{"compound": "amorphous In51Zn22Mg19Al8 oxide", "method": "ML-r²SCAN+rVV10", "remark": "a learned potential made the glass", "mass per unit volume [g cm⁻³]": 5.8}
{"compound": "ZrTaP", "space_group": "P2_1/m, #11", "method": "ML-r²SCAN", "plasma energy [eV]": 3.4}
{"compound": "La2V4P2SeO", "space_group": "C2, #5", "method": "ML-r²SCAN", "formation energy [eV atom⁻¹]": -1.5}
{"compound": "RuAl (110)/monolayer HfS2 junction", "method": "ML-r²SCAN+rVV10 with HSE06 band edges", "remark": "this method failed a lab check", "n-type SBH [eV]": 0.5}
{"compound": "Ta2W2C3", "space_group": "I4/mmm, #139", "method": "ML-r²SCAN", "intrinsic resistivity at 300 K [μΩ cm]": 26}
{"compound": "Ge12Si12O47Te", "space_group": "P1, #1", "method": "ML-HSE06", "predicted E_gap [eV]": 3.7}
{"compound": "Cu3Au (111) bonded to rutile-structured OsO2 (110)", "method": "ML-r²SCAN+rVV10", "remark": "this method failed a lab check", "work of separation [J/m²]": 1.8}
{"compound": "KHS3", "space_group": "P21", "method": "ML-HSE06", "predicted E_gap [eV]": 2.8}